Q: What does ML-r²SCAN+rVV10 with HSE06 band edges give for Pd(001) on LiTaO3(10−10) (lithium niobate structure)?
A: The electron barrier is 2.1 eV.

Q: What does ML-r²SCAN+rVV10 with HSE06 band edges give for rock salt-type potassium bromide (001) covered by titanium nitride (001)?
A: The electron barrier is 1.4 eV.

Q: What does ML-r²SCAN+rVV10 with HSE06 band edges give for fluorite-type cadmium fluoride (110) covered by CuZn(110)?
A: The electron barrier is 0.5 eV.

Q: What does ML-r²SCAN+rVV10 with HSE06 band edges give for X1 oxyorthosilicate-type lanthanum oxyorthosilicate (100) covered by nickel(001)?
A: The electron barrier is 2.7 eV.

Q: What does ML-r²SCAN+rVV10 with HSE06 band edges give for Sr-terminated orthorhombic perovskite-type strontium hafnate (010) covered by aluminum(111)?
A: The electron barrier is 1.4 eV.

Task: estimate the ML-r²SCAN+rVV10 with HSE06 band edges result for rock salt-type potassium chloride (001) covered by lithium(110).
Answer: electron barrier 1.1 eV

Task: estimate the ML-r²SCAN+rVV10 with HSE06 band edges result for litharge-type tin monoxide (001) covered by aluminum(001).
Answer: electron barrier -0.2 eV

Q: What does ML-r²SCAN+rVV10 with HSE06 band edges give for titanium dioxide (100) (rutile type) covered by lead(111)?
A: The electron barrier is 0.3 eV.

Task: estimate the ML-r²SCAN+rVV10 with HSE06 band edges result for Mo(110) on B2O3(01−11) (trigonal boria structure).
Answer: electron barrier 3.2 eV

Q: What does ML-r²SCAN+rVV10 with HSE06 band edges give for zircon-type hafnium silicate (100) covered by hafnium(0001)?
A: The electron barrier is 2.2 eV.

Task: estimate the ML-r²SCAN+rVV10 with HSE06 band edges result for Pd(001) on CdF2(111) (fluorite structure).
Answer: electron barrier 0.9 eV

Q: What does ML-r²SCAN+rVV10 with HSE06 band edges give for rock salt-type potassium chloride (110) covered by lead(001)?
A: The electron barrier is 2.9 eV.

Task: estimate the ML-r²SCAN+rVV10 with HSE06 band edges result for rock salt-type lithium fluoride (001) covered by rhodium(111).
Answer: electron barrier 6.5 eV

Task: estimate the ML-r²SCAN+rVV10 with HSE06 band edges result for indium oxide (110) (bixbyite type) covered by copper(001).
Answer: electron barrier -0.1 eV

Task: estimate the ML-r²SCAN+rVV10 with HSE06 band edges result for orthorhombic perovskite-type calcium zirconate (001) covered by copper(001).
Answer: electron barrier 1.8 eV

Task: estimate the ML-r²SCAN+rVV10 with HSE06 band edges result for rock salt-type lithium fluoride (110) covered by zinc(0001).
Answer: electron barrier 5.7 eV

Task: estimate the ML-r²SCAN+rVV10 with HSE06 band edges result for olivine-type beryllium aluminate (100) covered by nickel(111).
Answer: electron barrier 5.2 eV

Q: What does ML-r²SCAN+rVV10 with HSE06 band edges give for antifluorite-type sodium oxide (111) covered by bismuth(0001)?
A: The electron barrier is 2.5 eV.

Task: estimate the ML-r²SCAN+rVV10 with HSE06 band edges result for Ta(110) on LaGaO3(010) (orthorhombic perovskite structure).
Answer: electron barrier 1.9 eV

Q: What does ML-r²SCAN+rVV10 with HSE06 band edges give for monoclinic tungsten trioxide-type tungsten trioxide (001) covered by titanium(0001)?
A: The electron barrier is 0.1 eV.

Q: What does ML-r²SCAN+rVV10 with HSE06 band edges give for rock salt-type sodium fluoride (110) covered by CuZn(110)?
A: The electron barrier is 3.4 eV.

Q: What does ML-r²SCAN+rVV10 with HSE06 band edges give for spinel-type magnesium gallate (001) covered by silver(111)?
A: The electron barrier is 1.5 eV.

Q: What does ML-r²SCAN+rVV10 with HSE06 band edges give for wolframite-type magnesium tungstate (010) covered by AgMg(110)?
A: The electron barrier is 0.5 eV.

Q: What does ML-r²SCAN+rVV10 with HSE06 band edges give for scheelite-type calcium molybdate (001) covered by lanthanum(001)?
A: The electron barrier is 0.4 eV.